Calculated results with some random noise added

alpha-Al2O3 (space group R-3c), Ca on Al's site next to La on Al's site
functional: approximate HSE
transition level above valence band (0/-1): 1.99 eV